Estimated by a model fitted to DFT

{"compound": "2H-WSe2", "system": "Ca on the W site next to an extra, interstitial N atom", "method": "surrogate HSE06", "remark": "shallow levels aren't counted", "0/-1 ionization level above the VBM [eV]": 0.45}
{"compound": "hexagonal La2O3", "system": "complex of a Ge_La substitution and a Te_O substitution", "method": "ML-HSE06", "remark": "shallow levels aren't counted", "energy of the +7/+5 transition above the valence band top [eV]": 0.62}
{"compound": "cubic In2O3", "system": "Se_O substitutional defect and substitutional Na on the In site on neighbouring sites", "method": "ML-HSE06", "remark": "shallow levels aren't counted", "transition level above valence band (+2/0) [eV]": 1.69}
{"compound": "4H-SiC", "space_group": "P63mc", "system": "Au_Si-V_Si pair", "method": "ML-HSE06", "remark": "shallow levels aren't counted", "E(-2/-3) − E_VBM [eV]": 2.46}
{"compound": "diamond-cubic Ge", "space_group": "Fd-3m", "system": "N atom at an interstitial site beside B replacing a Ge atom", "method": "ML-HSE06", "remark": "shallow levels aren't counted", "transition level above valence band (0/-1) [eV]": 0.69}
{"compound": "wurtzite GaN", "system": "Nb_Ga-V_N pair", "method": "ML-HSE06", "remark": "shallow levels aren't counted", "+2/+1 level, VBM-referenced [eV]": 1.63}
{"compound": "monoclinic ZrO2", "system": "Li_i defect immediately neighbouring one H atom in an interstitial position", "method": "ML-estimated HSE06", "remark": "shallow levels aren't counted", "thermodynamic +2/0 level above the valence band [eV]": 3.71}
{"compound": "α-Al2O3", "space_group": "R-3c", "system": "Fe on Al's site next to Ga on Al's site", "method": "ML-HSE06", "remark": "shallow levels aren't counted", "transition level above valence band (-2/-3) [eV]": 7.99}
{"compound": "monoclinic HfO2", "system": "single Na atom replacing Hf and the H interstitial side by side", "method": "ML-HSE06", "remark": "shallow levels aren't counted", "transition level for +1/0 relative to the VBM [eV]": 0.56}
{"compound": "Cu2O", "space_group": "Pn-3m", "system": "Cl at a site normally held by O as a nearest neighbour of Ti on the Cu sublattice", "method": "estimated HSE06", "remark": "shallow levels aren't counted", "transition level above valence band (+2/0) [eV]": 0.59}
{"compound": "orthorhombic Si2N2O", "system": "one As atom in place of a host N atom paired with the N_O substitutional defect at nearest-neighbour distance", "method": "ML-predicted HSE06", "remark": "shallow levels aren't counted", "+3/+2 thermodynamic level (from VBM) [eV]": 0.13}
{"compound": "silicon", "system": "Cu atom at an interstitial site beside a Se_Si substitution", "method": "surrogate HSE06", "remark": "shallow levels aren't counted", "energy of the +2/+1 transition above the valence band top [eV]": 0.11}
{"compound": "rock-salt MgO", "system": "complex of substitutional Lu on the Mg sublattice and a H atom at an interstitial site", "method": "estimated HSE06", "remark": "shallow levels aren't counted", "transition level above valence band (+2/0) [eV]": 4.07}
{"compound": "C", "space_group": "Fd-3m", "system": "Ti in place of one C atom paired with a Cl interstitial", "method": "ML-HSE06", "remark": "shallow levels aren't counted", "energy of the 0/-1 transition above the valence band top [eV]": 4.04}
{"compound": "wurtzite AlN", "system": "1NN complex of a single Mn atom replacing Al with the Cl interstitial", "method": "ML-HSE06", "remark": "shallow levels aren't counted", "transition level for 0/-1 relative to the VBM [eV]": 3.65}
{"compound": "Hf0.5Zr0.5O2 in hafnia's polar orthorhombic form, with Hf and Zr in alternate (001) planes", "system": "Be atom occupying a Hf site next to a La_Hf substitution", "method": "ML-HSE06", "remark": "shallow levels aren't counted", "0/-1 ionization level above the VBM [eV]": 0.99}
{"compound": "In0.5Ga0.5As, with In and Ga in alternate (001) planes (the real alloy is mostly random)", "system": "In vacancy immediately neighbouring a single In vacancy", "method": "ML-predicted HSE06", "remark": "shallow levels aren't counted", "thermodynamic -1/-2 level above the valence band [eV]": 0.53}
{"compound": "α-CaF2", "system": "Cl on F's site next to interstitial Mn", "method": "estimated HSE06", "remark": "shallow levels aren't counted", "transition level above valence band (0/-1) [eV]": 8.17}
{"compound": "beta-Ga2O3", "system": "nearest-neighbor pair of a Cr_i interstitial and Hf replacing a Ga atom", "method": "ML-HSE06", "remark": "shallow levels aren't counted", "+2/+1 charge-state transition energy above the VBM [eV]": 3.28}
{"compound": "rhombohedral LaAlO3", "system": "first-neighbour pair formed by substitutional Li on the Al site and an interstitial Fe atom", "method": "estimated HSE06", "remark": "shallow levels aren't counted", "+1/0 level relative to the VBM [eV]": 2.04}
{"compound": "hafnon, HfSiO4", "system": "substitutional barium on the hafnium sublattice paired with nickel in place of one silicon atom", "method": "surrogate HSE06", "remark": "shallow levels aren't counted", "transition level above valence band (0/-1) [eV]": 1.66}
{"compound": "anatase TiO2", "space_group": "I41/amd", "system": "Mg_Ti-Zn_Ti pair", "method": "ML-HSE06", "remark": "shallow levels aren't counted", "-2/-4 charge-state transition energy above the VBM [eV]": 1.54}
{"compound": "β-Si3N4", "system": "substitutional barium on the silicon sublattice next to tin in place of one silicon atom", "method": "estimated HSE06", "remark": "shallow levels aren't counted", "transition level above valence band (+2/+1) [eV]": 0.07}
{"compound": "bixbyite Sc2O3", "system": "first-neighbour pair formed by Sb occupying one Sc site and one H atom in an interstitial position", "method": "surrogate HSE06", "remark": "shallow levels aren't counted", "location of ε(+1/-1) above the valence band edge [eV]": 3.92}